Approximate values from a learned model for possibly hypothetical materials.

When Na₂Au₄Zn₃ in Cmcm, #63 is calculated with ML-r²SCAN, the bulk modulus is 72 GPa.